1. InZr3F15 (indium zirconium fluoride) (R-3c, #167): ML-r2SCAN+rVV10 lattice contribution to the thermal conductivity at 300 K (directional average, single isotope per element, r2SCAN + BTE) 2.82 W m-1 K-1
2. Fr2ReCl6 (francium rhenium chloride) (Fm-3m, #225), temperature: 300: ML-r2SCAN+rVV10 lattice contribution to the thermal conductivity at 300 K (directional average, single isotope per element, r2SCAN + BTE) 0.82 W m-1 K-1
3. barylite-1O (BaBe2Si2O7), barium-site potassium: ML-r2SCAN with HSE06 band edges (remark: further charges may be stable) (0/-) acceptor level above the valence band 1.55 eV
4. ZrSc3As4 (P213): ML-r2SCAN meta-GGA resistivity ρ at 300 K 21.5 μΩ·cm
5. MgS0.25Se0.75/AlAs0.25Sb0.75 on InP(001): ML-HSE06 + spin-orbit coupling (remark: this method failed a lab check) VBM of MgS0.25Se0.75 relative to AlAs0.25Sb0.75 -2.32 eV
6. Sm2HgO4 (samarium mercury oxide) (C2/m, #12), at 300 K: ML-r2SCAN meta-GGA phonon thermal conductivity of the isotopically pure crystal 5.3 W m-1 K-1
7. MgTi13Ru2Au5C12 (I4mm, #107): ML-r2SCAN meta-GGA G-modulus 107 GPa
8. Tm4Si2O7Se3 (I41/amd): ML-r2SCAN meta-GGA hole effective mass mh* 1.29 m0
9. Ir2NiGa intermetallic (Fm-3m, #225), (210)-oriented surface: ML-DFT (PBEsol) WF 4.91 eV
10. KYO2 (potassium yttrium oxide) (Pca21, #29): ML-HSE06 hybrid DFT G-modulus 31.2 GPa
11. Y2MgGeO6 (Pmc21), interstitial O: ML-r2SCAN with HSE06 band edges (remark: further charges may be stable) (0/-) acceptor level above the valence band 2.41 eV
12. SrZrO3–LaxY1−xGaO3 (x = 0.5) heterointerface grown on KTaO3(001): an ML model of a dielectric-dependent hybrid + spin-orbit coupling (remark: this method failed a lab check) VBM of SrZrO3 relative to La0.5Y0.5GaO3 -0.41 eV
13. Ni4Zn3Ge (nickel zinc germanide) (I4/mmm, #139), (101)-oriented surface: an ML model of the study of adsorption in HSE06+D4 (starting from r2SCAN's structures) E_ads(H) from HSE06+D4 -0.75 eV
14. PrZr6Mn3Ge3C(111) (Cm, #8): ML-r2SCAN meta-GGA surface energy per unit area 1.67 J/m2
15. KGdSiS4 (P21): ML-r2SCAN+rVV10 predicted VBM–CBM gap 2.91 eV
16. CuPd(110) on Mg-ended KMgF3(001) (cubic perovskite structure): ML-r2SCAN+rVV10 (remark: this method failed a lab check) separation work 0.60 J/m2
17. a-AlSiOxNy (Al:Si = 57:43, O:N = 94:6): ML-r2SCAN+rVV10 (remark: a learned potential made the glass) energy of formation ΔEf -2.94 eV/atom
18. Li2SrGe2 (lithium strontium germanide) (I4/mmm, #139): ML-r2SCAN meta-GGA enthalpy of formation -0.53 eV/atom
19. CaCoZnPt2 intermetallic (Cmcm, #63): ML-r2SCAN meta-GGA predicted VBM–CBM gap 0.00 eV
20. I41/amd LuPO4(100) on R-3m GeSb2Te4(0001): ML-r2SCAN+rVV10 (remark: this method failed a lab check) ideal work of separation (W_sep) 0.33 J/m2
21. B13Fe82Zr5 metallic glass: ML-r2SCAN meta-GGA (remark: a learned potential made the glass) mass per unit volume 7.41 g/cm^3
22. ThSnO4 (I41/amd): ML-r2SCAN meta-GGA r2SCAN-calculated ε_inf 4.04
23. Ba2AlSnTe5 (barium aluminum tin telluride) (Cmc21, #36): ML-r2SCAN+rVV10 predicted VBM–CBM gap 0.00 eV
24. a-Ti0.35Te0.31Ge0.3Zr0.04O2: ML-r2SCAN with HSE06's shift (remark: a learned potential made the glass; this method failed a lab check) predicted optical band gap (Tauc) 3.91 eV